Surrogate-model predictions for known or invented materials (not first-principles results).

Ni2In3 on Ge(111) by ML-DFT-r2SCAN => γ_int 0.74 J/m2
silicon(100) with a vanadium dihydride overlayer, with segregated As by ML-DFT-r2SCAN => γ_int 1.08 J/m2
α-Ga2O3(0001) with an ytterbium overlayer by ML-DFT-r2SCAN => γ_int -6.57 J/m2
gallium nitride (10-10) with a Zr3Si2 overlayer by ML-DFT-r2SCAN => γ_int 0.58 J/m2